ML-HSE gives K8Sb2Se in P3m1, no. 156 an ion-clamped dielectric constant of 5.11. ML-HSE gives In2MnVO6 in R3, no. 146 an ion-clamped dielectric constant of 5.47. ML-HSE predicts that Li5InTe3 in Cmcm, no. 63 has an ion-clamped dielectric constant of 7.24. ML-r²SCAN gives ordered Cd0.25Zn0.75S in P4_2, no. 77 an ion-clamped dielectric constant of 5.46. ML-r²SCAN predicts that CdAl4As4Te in I-4 has an electronic contribution to the dielectric constant from r2SCAN of 8.6. ML-r²SCAN predicts that LaZr2F11 in Ibam has an ion-clamped dielectric constant of 2.33. ML-HSE gives Pb2ZrRuO6 in I4mm, no. 107 an ion-clamped dielectric constant of 6.42. ML-r²SCAN predicts that BaTi(PO4)2 in P-3, no. 147 has an electronic contribution to the dielectric constant from r2SCAN of 3.33. ML-HSE predicts that ordered Cs0.5Rb0.5SiTe2 in Fmm2, no. 42 has an ion-clamped dielectric constant of 4.60. ML-HSE gives Li4GeSe4 in Pnma, no. 62 an ion-clamped dielectric constant of 4.66. ML-r²SCAN gives AcGa(PO4)2 in P-3, no. 147 an ion-clamped dielectric constant of 3.04. ML-r²SCAN predicts that LiCr2Ag2BiTe2S4 in P-1, no. 2 has an ion-clamped dielectric constant of 12.2. ML-HSE gives ordered Ba1.5Sr0.5SnO3 in P-3m1, no. 164 an ion-clamped dielectric constant of 4.18. ML-r²SCAN predicts that RbAgHfS3 in Cmcm has an electronic contribution to the dielectric constant from r2SCAN of 6.20. ML-r²SCAN+rVV10 and HSE06 predicts that GePt3O8 in R-3m, no. 166 has an ion-clamped dielectric constant of 5.57. ML-r²SCAN and r²SCAN+rVV10 predicts that In2ReCl3O5 in Pnnm has an ion-clamped dielectric constant of 3.56. ML-HSE predicts that As2Te2Se in R-3m has an ion-clamped dielectric constant of 29.9. ML-r²SCAN+U and HSE06 predicts that ordered Cs2K0.5Na0.5MoF6 in Fm-3m, no. 225 has an ion-clamped dielectric constant of 2.25. ML-r²SCAN gives ordered Si0.6Sn0.4Se0.8S1.2 in Cm, no. 8 an ion-clamped dielectric constant of 5.39. ML-r²SCAN predicts that K3Ac2LuP6S9O9 in P-1, no. 2 has an electronic contribution to the dielectric constant from r2SCAN of 3.59. ML-r²SCAN gives sodium iodate in Pnma, no. 62 an electronic contribution to the dielectric constant from r2SCAN of 3.19. ML-r²SCAN and r²SCAN+rVV10 gives BaSrMgAsN in Pmm2, no. 25 an ion-clamped dielectric constant of 7.43. ML-r²SCAN+U and HSE06 predicts that Zn2MnSnO6 in P222_1, no. 17 has an ion-clamped dielectric constant of 4.90. ML-r²SCAN predicts that NaInSn2P4 in I-4, no. 82 has an ion-clamped dielectric constant of 9.5.